Estimated by a model fitted to DFT

Formula & Space group & System & Functional & Remark & Result \\
\hline
alpha-aluminum(III) oxide & - & Fe_i-Mg_Al associate & ML-predicted hybrid DFT (HSE06) & shallow levels aren't counted & (0/−1) acceptor level above the valence band 5.49 eV \\
rhombohedral lanthanum aluminium oxide & - & Li_La-Ba_Al associate & ML-hybrid DFT (HSE06) & shallow levels aren't counted & (+1/0) donor level above the valence band 0.8 eV \\
4H-SiC & P63mc & Ti on Si's site next to vanadium (V, which isn't a vacancy) on C's site & ML-hybrid DFT (HSE06) & shallow levels aren't counted & (0/−1) acceptor level above the valence band 2.6 eV \\
α-quartz silicon(IV) oxide & P3221 & Cr_i-Re_Si associate & ML-hybrid DFT (HSE06) & shallow levels aren't counted & (+5/+4) transition level above the valence band 0.11 eV \\
β-trisilicon tetranitride & P63/m & Sc_Si-In_Si associate & estimated hybrid DFT (HSE06) & shallow levels aren't counted & (+1/0) donor level above the valence band 0.07 eV \\
monoclinic zirconium(IV) oxide & P21/c & Sc_Zr-Cu_Zr associate & ML-predicted hybrid DFT (HSE06) & shallow levels aren't counted & (+1/0) donor level above the valence band 0.5 eV \\
tetragonal strontium titanium trioxide & I4/mcm & Mg_Ti-As_Ti associate & surrogate hybrid DFT (HSE06) & shallow levels aren't counted & (+1/−1) transition level above the valence band 0.74 eV \\
bixbyite diindium trioxide & Ia-3 & Vac_In-Li_In associate & ML-estimated hybrid DFT (HSE06) & shallow levels aren't counted & (+1/0) donor level above the valence band 0.87 eV \\
ceria (CeO2) & Fm-3m & Na on Ce's site next to a vacancy of O & estimated hybrid DFT (HSE06) & shallow levels aren't counted & (−1/−2) double acceptor level above the valence band 3.35 eV \\
β-gallium sesquioxide & C2/m & Li_i-K_Ga associate & surrogate hybrid DFT (HSE06) & shallow levels aren't counted & (+1/0) donor level above the valence band 1.11 eV \\
rutile tin(IV) oxide & - & F_i-Zr_Sn associate & ML-estimated hybrid DFT (HSE06) & shallow levels aren't counted & (+1/0) donor level above the valence band 0.4 eV \\
cubic Sc2O3 & Ia-3 & Mg on Sc's site next to interstitial vanadium (V, which isn't a vacancy) & ML-hybrid DFT (HSE06) & shallow levels aren't counted & (+1/0) donor level above the valence band 3.87 eV \\
gallium arsenide & - & Br replacing As neighboring Ti replacing Ga & ML-predicted hybrid DFT (HSE06) & shallow levels aren't counted & (+2/0) transition level above the valence band 0.96 eV \\
zinc-blende InP & F-43m & vacancy of P next to interstitial O & surrogate hybrid DFT (HSE06) & shallow levels aren't counted & (+1/−1) transition level above the valence band 1.17 eV \\
wurtzite gallium mononitride & - & O_i-F_N associate & ML-predicted hybrid DFT (HSE06) & shallow levels aren't counted & (+2/0) transition level above the valence band 0.79 eV \\
HfSiO4 & I41/amd & Ni on Si's site next to interstitial H & estimated hybrid DFT (HSE06) & shallow levels aren't counted & (−3/−4) transition level above the valence band 7.18 eV \\
wurtzite aluminium nitride & P63mc & Si_N-Cd_Al associate & surrogate hybrid DFT (HSE06) & shallow levels aren't counted & (+2/+1) double donor level above the valence band 1.96 eV \\
monoclinic hafnium zirconate & Pc & Sc_Hf-Fe_Zr associate, an ordered alloy & estimated hybrid DFT (HSE06) & shallow levels aren't counted & (−3/−4) transition level above the valence band 5.39 eV \\
h-boron nitride & P63/mmc & Li_i-Ti_B associate & ML-predicted hybrid DFT (HSE06) & shallow levels aren't counted & (0/−1) acceptor level above the valence band 5.46 eV \\
quartz-type germanium(IV) oxide & - & P_Ge-C_Ge associate & estimated hybrid DFT (HSE06) & shallow levels aren't counted & (+1/−1) transition level above the valence band 4.88 eV \\
monoclinic hafnium(IV) oxide & - & W_Hf-Na_Hf associate & ML-hybrid DFT (HSE06) & shallow levels aren't counted & (−3/−4) transition level above the valence band 5.67 eV \\
wurtzite zinc monoxide & P63mc & Na_i-F_i associate & surrogate hybrid DFT (HSE06) & shallow levels aren't counted & (+1/0) donor level above the valence band 0.18 eV \\
diamond cubic Si & Fd-3m & S on Si's site next to interstitial Cu & estimated hybrid DFT (HSE06) & shallow levels aren't counted & (+1/0) donor level above the valence band 0.83 eV \\
zincblende zinc monoselenide & F-43m & W_Zn-S_Se associate & ML-hybrid DFT (HSE06) & shallow levels aren't counted & (+1/0) donor level above the valence band 1.52 eV \\
monoclinic indium gallium zinc oxide & P2/m & Fe_i-Ti_Zn associate, an ordered alloy & ML-estimated hybrid DFT (HSE06) & shallow levels aren't counted & (+5/+4) transition level above the valence band 0.32 eV \\
zincblende GeSi & F-43m & Vac_Ge-Bi_Si associate, an ordered alloy & ML-estimated hybrid DFT (HSE06) & shallow levels aren't counted & (−1/−2) double acceptor level above the valence band 0.98 eV \\
sinoite (disilicon dinitride oxide) & - & N_i-Li_Si associate & ML-predicted hybrid DFT (HSE06) & shallow levels aren't counted & (−1/−2) double acceptor level above the valence band 3.11 eV \\
cubic magnesium monoxide & Fm-3m & Vac_Mg-F_O associate & estimated hybrid DFT (HSE06) & shallow levels aren't counted & (0/−1) acceptor level above the valence band 0.72 eV \\
2H-MoS2 & P63/mmc & Cl on S's site next to interstitial C & ML-estimated hybrid DFT (HSE06) & shallow levels aren't counted & (0/−1) acceptor level above the valence band 0.98 eV \\
cubic diamond (carbon) & - & Ga_C-Be_C associate & estimated hybrid DFT (HSE06) & shallow levels aren't counted & (0/−1) acceptor level above the valence band 1.61 eV \\
cubic Y2O3 & Ia-3 & Sc on Y's site next to Sn on Y's site & ML-hybrid DFT (HSE06) & shallow levels aren't counted & (−2/−3) triple acceptor level above the valence band 5.44 eV \\
fluorite calcium difluoride & - & Vac_Ca-As_Ca associate & ML-predicted hybrid DFT (HSE06) & shallow levels aren't counted & (+1/−1) transition level above the valence band 3.14 eV \\